Rough figures, taken from calculations and perturbed at random.

Result for F as an interstitial at the interface of In0.5Al0.5As on InP(001) (1.43×10¹⁴ per cm²), approximate DFT (r2SCAN) level, energy of an interstitial in bulk InP relative to the main interface site: 0.6 eV.
Turning to the Si₀.₅Ge₀.₅/Si(001) heterojunction with Br incorporated interstitially at the interface (1.69×10¹⁴/cm²) (remark: the alloy is an ordered stand-in), the approximate DFT (r2SCAN) energy of an interstitial in Si away from the interface, relative to the main interface site amounts to about 0.18 eV.
For the relative energy (Ge site in the 2nd atomic layer of Si₀.₇₅Ge₀.₂₅ vs. main interface site) of the Si₀.₇₅Ge₀.₂₅/Si(110) heterojunction with Br incorporated interstitially at the interface (1.19×10¹⁴/cm²) (remark: another sort of site lies lower; the alloy is an ordered stand-in), approximate DFT (r2SCAN) yields about -0.29 eV.
The entry for a substitutional Zn impurity (Ge or Si site) at the Ge-on-Si(111) interface (1.95×10¹⁴/cm²) records the approximate DFT (r2SCAN) substitutional impurity energy in the first atomic plane of silicon, referenced to the principal interfacial site as 0.53 eV.
In approximate hybrid DFT (HSE06), the substitutional impurity energy in the first atomic plane of germanium, referenced to the principal interfacial site associated with the Ge/Si₀.₂₅Ge₀.₇₅(001) heterojunction with an interfacial Ge or Si atom replaced by Sn (1.59×10¹⁴/cm²) (remark: the alloy is an ordered stand-in) is about -0.03 eV.
When Mn in place of Ga or In at the interface of In0.5Ga0.5As on InP(001) (1.43×10¹⁴ per cm²) is treated with approximate hybrid DFT (HSE06), the relative energy E_rel at the indium site in the 1st atomic plane of InP (main interface site taken as zero) is about 0.00 eV.
The short answer is that the approximate DFT (r2SCAN) energy at the Si site in the sixth atomic layer of Si₀.₂₅Ge₀.₇₅ relative to the main interface site for the Ge/Si₀.₂₅Ge₀.₇₅(001) heterojunction with an interfacial Ge or Si atom replaced by Bi (1.59×10¹⁴/cm²) (remark: the alloy is an ordered stand-in) is about 0.07 eV.
We report the approximate DFT (r2SCAN) relative energy E_rel at the phosphorus site in the 1st atomic plane of In₀.₅Ga₀.₅P (main interface site taken as zero) for bismuth substituted for phosphorus at the interface of In₀.₅Al₀.₅P grown on In₀.₅Ga₀.₅P(001) (1.55×10¹⁴/cm²) as 0.1 eV.
Applied to C_Ge or C_Si at the Si₀.₅Ge₀.₅/Si(111) interface (1.95×10¹⁴/cm²) (remark: the alloy is an ordered stand-in), approximate DFT (r2SCAN) gives the energy at the substitutional site in the third Si atomic layer relative to the main interface site as 0.03 eV.
Within the approximate DFT (r2SCAN) approximation, the substitutional impurity energy on the gallium site in the bulk region of GaAs, referenced to the principal interface site for Fe substituting for Ga or In at the In₀.₂₅Ga₀.₇₅As/GaAs(001) interface (1.56×10¹⁴/cm²) takes the value 0.2 eV.
Modelling Zn_Ge or Zn_Si at the Si₀.₇₅Ge₀.₂₅/Si(001) interface (1.69×10¹⁴/cm²) (remark: the alloy is an ordered stand-in) with approximate DFT (r2SCAN), one finds that the relative energy E_rel at the silicon site in the 1st atomic plane of Si₀.₇₅Ge₀.₂₅ (main interface site taken as zero) is about 0.04 eV.
If approximate DFT (r2SCAN) is used for S in place of Ge or Si at the interface of Ge on Si(111) (1.95×10¹⁴ per cm²), the resulting energy at the substitutional site in the sixth Si atomic layer relative to the main interface site is about 0.0 eV.
Approximate DFT (r2SCAN) puts the energy of an interstitial in bulk In₀.₅Ga₀.₅As relative to the main interface site for interstitial Cl at the In₀.₅Al₀.₅As/In₀.₅Ga₀.₅As(001) interface (1.44×10¹⁴/cm²) at 0.1 eV.
In approximate DFT (r2SCAN), the relative energy of the interface interstitial (main interface site as zero) associated with interstitial F at the In₀.₂₅Ga₀.₇₅As/GaAs(001) interface (1.56×10¹⁴/cm²) is about -0.01 eV.
With the approximate DFT (r2SCAN) functional, the substitutional impurity energy on the phosphorus site in the bulk region of In₀.₅Ga₀.₅P, referenced to the principal interface site for Sb substituting for As or P at the In₀.₅Ga₀.₅P/GaAs(001) interface (1.56×10¹⁴/cm²) works out to about 0.1 eV.
